Neural-network predictions (not calculations).

Calculations on the Ag0.5Na0.5TaO3/KTaO3 heterojunction, strained to SrTiO3 (001) with an ML model of a dielectric-dependent hybrid + spin-orbit coupling (remark: this method failed a lab check) yield a valence band lineup (Na0.5Ag0.5TaO3 measured from KTaO3) of 0.7 eV. Calculations on K2YBe4AlO6F4 (R3m) (for T = 300 K) with ML-DFT (r2SCAN) yield a lattice thermal conductivity without isotope scattering of 4 W/m-K. Calculations on Li4CrO4 (Cmcm) with ML-r2SCAN+U yield an electron effective mass of 5 m₀. Calculations on Fm-3m TiN(100) on Pnnm OsAs2(001), fit 2 with ML-r2SCAN+rVV10 (remark: this method failed a lab check) yield a work of separation of 1.8 J m-2. With ML-DFT (r2SCAN), we obtain for La2YNi4Ga2 (C2/m) an intrinsic resistivity at 300 K of 72 micro-ohm cm. With ML-hybrid DFT (HSE06), we obtain for RbBa2Mg2F9 (R3m) a predicted electronic band gap of 9.3 eV. With ML-DFT (r2SCAN), we obtain for Pd2As2O7 (C2/c) a ΔHf of -0.9 eV per atom. Calculations on an I4/mcm TiSb2(112)/P6_3/mmc Pm(0001) junction with ML-r2SCAN+rVV10 (remark: this method failed a lab check) yield a work of separation of 2.5 J m-2. With ML-DFT (r2SCAN), we obtain for Ba7ZnAg16Ge8Se24S8 (P1) an electronic contribution to the dielectric constant from r2SCAN of 6.9. With ML-DFT (r2SCAN), we obtain for InOs2Ge2 (I4/mmm) a K0 of 160 GPa. Calculations on Cs2NbTeSe2S3 (Cmc21) with ML-r2SCAN+rVV10 (remark: without LO-TO splitting) yield a maximum zone-center phonon frequency (no LO-TO splitting) of 442 1/cm. Calculations on the (111) surface of GaP (Pnma) with ML-r2SCAN+rVV10 yield a surface energy of 0.9 J m-2. Calculations on HgAtF (P-1) with ML-r2SCAN+rVV10 yield a hole effective mass mh* of 0.8 m₀. With an ML model of the study of a defect (r2SCAN+rVV10, against HSE06's band edges), we obtain for interstitial H in HfOS (P4/nmm) (remark: further charges may be stable) a ΔHf of the defect at EF = E_VBM + Eg/2 in its most favorable growth limit of 2.0 eV. With ML-DFT (r2SCAN), we obtain for LaPtCu2 (11-20) (R3m) a workfunction of 3.5 eV. With ML-DFT (r2SCAN), we obtain for a-SiO2-SrO-Sc2O3 (molar ratio 64.3:33.7:2) (remark: a learned potential made the glass) a predicted Eg including tail states of 4.4 eV. Calculations on Ra2PrRuO6 (C2/m) with ML-r2SCAN and HSE06 yield a high-frequency dielectric constant ε∞ of 5.1. With ML-r2SCAN+rVV10, we obtain for a-HfO2-Ta2O5-ZrO2-SrO (molar ratio 45.1:22:18.3:14.6) (remark: a learned potential made the glass) a Young's modulus E of 111 GPa. Calculations on paired Rh-on-Ir and Ir-on-Rh antisites in Al2IrRh3Si4 (P-4m2) (charge: 0) with ML-DFT (r2SCAN) yield an antisite pair formation energy (nearby sites) of -0.2 eV. With ML-HSE06 + spin-orbit coupling, we obtain for the In0.125Al0.75Ga0.125Sb/In0.6875Al0.3125As0.875Sb0.125 heterojunction, strained to InP (001) (remark: this method failed a lab check) a conduction band lineup (In0.6875Al0.3125As0.875Sb0.125 measured from In0.125Al0.75Ga0.125Sb) of -0.6 eV. Calculations on La2ZnCo4P2O15 (1 2 1) (P-1) (from the bulk band edges) with ML-r2SCAN+U yield an ionization energy of 6.7 eV. Calculations on Fr6NaInTe2O6 (Pnma) with ML-DFT (r2SCAN) yield a high-frequency dielectric constant ε∞ of 3.6. Calculations on Li2TlCdF6 (R-3) with ML-hybrid DFT (HSE06) yield a predicted electronic band gap of 2.7 eV. Calculations on ScGaAl2O6 (Pna2_1) with ML-hybrid DFT (HSE06) yield a predicted electronic band gap of 6.1 eV.